Task: estimate the ML-r2SCAN with HSE06 band edges result for the v(Ge) defect in BeGeN₂ in P-42c (remark: further charges may be stable).
Answer: (0/−) acceptor level above the valence band 2.2 eV

Task: estimate the ML-r2SCAN with HSE06 band edges result for the Li(Sr) defect in SrSiN₂ in P2₁/c (remark: further charges may be stable).
Answer: (0/−) acceptor level above the valence band 0.4 eV

Task: estimate the ML-hybrid DFT (HSE06) result for the v(Ba) defect in BaCd₃O₄ in Pmn2₁ (remark: further charges may be stable).
Answer: (0/−) acceptor level above the valence band 0.8 eV

Q: What does ML-r2SCAN+rVV10 with HSE06 band edges give for the Mg(Sc) defect in ScSbTe₃ in Pnma (remark: further charges may be stable)?
A: The (0/−) acceptor level above the valence band is 0.0 eV.

Task: estimate the ML-hybrid DFT (HSE06) result for the N(O) defect in Sn₄Ba₃As₆O₂₆ in C2/c (remark: further charges may be stable).
Answer: (0/−) acceptor level above the valence band 2.7 eV

Q: What does ML-r2SCAN with HSE06 band edges give for the v(S) defect in Cu₂Ca₂S₃ in Cm (remark: further charges may be stable)?
A: The (0/−) acceptor level above the valence band is 2.1 eV.

Task: estimate the ML-r2SCAN with HSE06 band edges result for Pt on B's site in Ni3BN3 in P63/mmc (remark: further charges may be stable).
Answer: (0/−) acceptor level above the valence band 1.1 eV